Estimated by a model fitted to DFT

Calculations on zinc-blende BN(100) covered by Nb$_3$Ge(100) with ML-r²SCAN+rVV10 (remark: this method failed a lab check: work of separation) yield an interface separation energy of 4.12 J m-2.
Calculations on LiTl(100) covered by Mo$_2$C(010) with ML-r²SCAN+rVV10 yield an interface separation energy of 2.46 J m-2.
Calculations on YAg(110) covered by Mo$_3$Ge(100) with ML-r²SCAN+rVV10 yield an interface separation energy of 2.92 J m-2.
With ML-r²SCAN+rVV10, we obtain for La(111) on a LiYF$_4$(112) substrate (remark: this method failed a lab check: a work of adhesion's change between two substrates) a work of interfacial separation per unit area of 0.71 J m-2.
With ML-r²SCAN+rVV10, we obtain for monoclinic HfZrO$_4$(001) [ferroelectric hafnia (100)] covered by BiGaO$_3$(100) an interface separation energy of 1.85 J m-2.
With ML-r²SCAN+rVV10, we obtain for Fm-3m Au(111) on Fm-3m BaF2(110) (remark: this method failed a lab check: work of separation) an interface separation energy of 0.41 J m-2.
With ML-r²SCAN+rVV10, we obtain for TbNiSb(100) covered by YOF(0001) an interface separation energy of 0.68 J m-2.
With ML-r²SCAN+rVV10, we obtain for Fm-3m Co2FeAl(111) on F-43m SiC(111)B (remark: this method failed a lab check: work of separation) an interface separation energy of 3.95 J m-2.
Calculations on TaP(001) covered by CrB$_4$(101) with ML-r²SCAN+rVV10 yield an interface separation energy of 5.26 J m-2.
With ML-r²SCAN+rVV10, we obtain for CsS(010) covered by Ca(111) (remark: this method failed a lab check: work of separation) an interface separation energy of 1.2 J m-2.
Calculations on ZrSiO$_4$(100) covered by NiCl$_2$(0001) with ML-r²SCAN+rVV10 yield an interface separation energy of 0.29 J m-2.
Calculations on R-3m Ca2AsI(0001) on F-43m AlSb(111)A with ML-r²SCAN+rVV10 yield an interface separation energy of 0.57 J m-2.
Calculations on AlAs(110) covered by PtSn(10$\bar{1}$0) with ML-r²SCAN+rVV10 (remark: this method failed a lab check: work of separation) yield an interface separation energy of 1.64 J m-2.
Calculations on NdCd(111) covered by MoP(10$\bar{1}$0) with ML-r²SCAN+rVV10 yield an interface separation energy of 2.52 J m-2.
With ML-r²SCAN+rVV10, we obtain for KH(110) covered by Pd$_4$S(100) (remark: this method failed a lab check: work of separation) an interface separation energy of 1.73 J m-2.
With ML-r²SCAN+rVV10, we obtain for P-3m1 ZrSe2(0001) on Fm-3m PbSe(111) an interface separation energy of 0.3 J m-2.
With ML-r²SCAN+rVV10, we obtain for CuInS$_2$(101) covered by TiSi$_2$(001) [Cmcm] (remark: this method failed a lab check: work of separation) an interface separation energy of 1.06 J m-2.
Calculations on K$_2$Te(111) covered by Sr$_3$BiN(110) with ML-r²SCAN+rVV10 yield an interface separation energy of 0.48 J m-2.
Calculations on Fm-3m Ag(111) on F-43m LiZnN(110) with ML-r²SCAN+rVV10 (remark: this method failed a lab check: work of separation) yield an interface separation energy of 1.26 J m-2.
With ML-r²SCAN+rVV10, we obtain for Xe(111) covered by TiRu(100) (remark: this method failed a lab check: work of separation) an interface separation energy of 0.38 J m-2.
With ML-r²SCAN+rVV10, we obtain for AgMg(110) on a VN(110) substrate (remark: this method has passed no lab check, and failed one on pairs that react) a work of interfacial separation per unit area of 2.27 J m-2.
Calculations on I-42m V3S(100) on Fm-3m NiSi2(111) with ML-r²SCAN+rVV10 yield an interface separation energy of 3.03 J m-2.
Calculations on Si$_3$Ge(112) [diamond structure (110)] covered by MgSe$_2$(110) with ML-r²SCAN+rVV10 yield an interface separation energy of 1.4 J m-2.
Calculations on Pt(100) covered by NbGa$_3$(112) with ML-r²SCAN+rVV10 yield an interface separation energy of 4.34 J m-2.